# Approximate values from a learned model for real and hypothetical materials

ML-r2SCAN run on LiGaGe(11-20) (space group #186) finished: Ead of H using r²SCAN = -0.2 eV
ML-HSE06+SOC run on Al0.0625Ga0.9375As0.1875Sb0.8125/AlSb0.6875As0.3125 interface, strained to InP (001) (remark: this method failed a lab check) finished: barrier height for electrons going from Al0.0625Ga0.9375As0.1875Sb0.8125 to AlAs0.3125Sb0.6875 = 0.1 eV
ML-r2SCAN run on GaAu4 (space group #74) finished: ωp = 6.3 eV
ML-r2SCAN run on Y15Mo2W3N25 (space group #7) finished: direction-averaged phonon thermal conductivity of the isotopically pure crystal at 300 K from the Boltzmann transport equation with r2SCAN = 4 W/m·K
ML-r²SCAN+rVV10 with HSE06 band edges run on Pt3Sn(111) on YPO4(100) (zircon structure) finished: φBn = 4.2 eV
ML-HSE06 run on Zr3SeCl7 (space group #164) finished: predicted bandgap energy = 1.0 eV
ML-HSE06 run on MnMo2O4 (space group I41/a), (110) surface, from the bulk band edges finished: ionization potential (IP) = 4.9 eV
ML-HSE06 run on Tl2CeSb2S6 (space group C2/m) finished: predicted bandgap energy = 1.2 eV
ML-r2SCAN run on amorphous silicon strontium lanthanum oxynitride (Sr/(Si+Sr+La) = 0.2, La/(Si+Sr+La) = 0.09, N/(N+O) = 0.11) (remark: a learned potential made the glass) finished: predicted bandgap with tail states = 3.7 eV
ML-r²SCAN+rVV10 run on Ba2Mg5Te2P6 (space group #11) finished: electron effective mass = 0.5 m0
ML-r2SCAN run on Sc5NbN6 (space group #12), V_N^0 defect, under nitrogen-rich conditions finished: formation enthalpy = 4.0 eV
ML-r2SCAN run on Y6CTe2S3 (space group #12) finished: B0 = 84 GPa
ML-HSE06+SOC run on AlAs0.875P0.125/Si on Si0.5Ge0.5(001) (remark: this method failed a lab check) finished: barrier height for electrons going from AlAs0.875P0.125 to Si = -0.4 eV
ML-r2SCAN run on Sr2Zn2GaBiB16O9 (space group Cm) finished: electron effective mass = 0.4 m0
ML-r2SCAN run on Sr21In5SnGe3Pd6 (space group #160) finished: shear modulus of elasticity = 16 GPa
ML-HSE06 run on AgAl5Se8 (space group #212) finished: ΔEf = -0.9 eV per atom
ML-HSE06+SOC run on Cd0.5625Zn0.4375Se/In0.625Ga0.375As0.625P0.375 interface, strained to Zn0.5Cd0.5Se (001) (remark: this method failed a lab check) finished: barrier height for holes going from Zn0.4375Cd0.5625Se to In0.625Ga0.375As0.625P0.375 = -0.7 eV
an ML model of a dielectric-dependent hybrid+SOC run on Pb0.5Ba0.5HfO3/SrTi0.75Zr0.25O3 interface, strained to BaSn0.25Ti0.75O3 (001) (remark: this method failed a lab check) finished: barrier height for holes going from Ba0.5Pb0.5HfO3 to SrZr0.25Ti0.75O3 = 0.4 eV
ML-r2SCAN run on amorphous SiO2/HfO2 with an oxide layer of 75% Tb and 25% Cs (remark: a learned potential made the glass; this method failed a lab check; the HfO2 is largely crystalline) finished: ΔVth = -0.76 V
ML-r²SCAN+rVV10 run on Sr2Zn5InAg2Au4(101) (space group #12) finished: E_vac − EF = 3.8 eV
ML-r²SCAN+rVV10 with HSE06 band edges run on boron disulfide (BS2) (space group #14), Rh_S defect, at the allowed chemical potentials that minimize its formation energy (remark: further charges may be stable) finished: defect formation energy with EF halfway between the VBM and CBM = 2.6 eV
ML-r²SCAN+U run on Mg4In8Ge3PbO24 (space group #146) finished: electron effective mass = 0.3 m0
ML-r²SCAN+rVV10 with HSE06 band edges run on TiN(110)–ML PtSe2 interface (remark: this method failed a lab check) finished: φBn = 0.8 eV
ML-r²SCAN+rVV10 run on amorphous Mg81Zn19 oxide (remark: a learned potential made the glass) finished: formation energy = -2.6 eV per atom
ML-r2SCAN run on Sc8Co2Ru(11-1) (space group #12) finished: specific surface energy = 1.3 J/m^2
ML-r2SCAN run on Pd3Pb on AlGaN2(10-10) finished: interfacial energy γ = 1.8 J/m^2
ML-HSE06 run on amorphous Y62Sb38 oxynitride with 32% N (remark: a learned potential made the glass) finished: predicted bandgap with tail states = 3.1 eV
ML-HSE06 run on Li5TlP2O9 (space group I41/amd) finished: ε∞ = 2.9
ML-r2SCAN run on CuAuSe (space group Cmme) finished: ΔEf = -0.1 eV per atom
ML-r²SCAN+rVV10 with HSE06 band edges run on tetragonal SnO2(110) covered by cubic BP(110), fit 2 finished: barrier height for holes going from BP to SnO2 = 2.4 eV
ML-r2SCAN run on a-Ge0.34Sb0.25Se0.1S0.31 (remark: a learned potential made the glass) finished: εs = 22
ML-r2SCAN run on a-Y0.5Ge0.43Al0.07O1.715 (remark: a learned potential made the glass) finished: εs = 13